Surrogate-model predictions

formula; system; functional; result
bixbyite Sc2O3; interstitial Mo atom with charge +2; estimated r2SCAN; migration enthalpy 2.03 eV
rhombohedral LaAlO3; substitutional Br on the O site and a single Mn atom replacing La side by side; ML-estimated HSE06; binding energy of the -1 complex 1.23 eV